Approximate values: calculated results with some random noise added.

Approximate PBE0 (0/−) charge transition level above the VBM for a substitutional carbon impurity at the oxygen site complexed with a substitutional fluorine impurity at the oxygen site in alpha-Al$_2$O$_3$ (remark: C_O–F_O(-1) has rearranged away from the named sites): about 5.19 eV.
Method: approximate r2SCAN; property: metastable (2+/+) charge transition level above the VBM; structure: a substitutional sulfur impurity at the oxygen site complexed with a substitutional tin impurity at the hafnium site in monoclinic HfO$_2$ (P2$_1$/c) (remark: a level of S_O–Sn_Hf may be missing); value: about 1.46 eV.
For aluminum-vacancy-assisted migration of aluminum-site rhenium in Al (remark: The lowest form has the vacancy as far from the guest as the definition allows, so they may repel, and be kept together only by the definition), we find the approximate r2SCAN single-vacancy formation energy to be about 0.7 eV.
Approximate r2SCAN puts the E(solute at interface) − E(solute in bulk In$_{0.25}$Ga$_{0.75}$N) for Sn in place of Ga or In at the interface of In0.25Ga0.75N on GaN(0001) (0.95×10¹⁴ per cm²) at -0.1 eV.
As for Hf on Al's site next to Zr on Al's site in alpha-Al2O3 (R-3c), the (2+/+) charge transition level above the VBM with approximate r2SCAN comes out at 4.2 eV.
For MgI$_2$(0001) (P-3m1) with a Nb$_3$Ge(111) (Pm-3n) overlayer (remark: this method failed a lab check: a barrier's change between two metals on one substrate), the approximate r²SCAN+rVV10 with HSE06 band edges p-type Schottky barrier is about 4.00 eV.
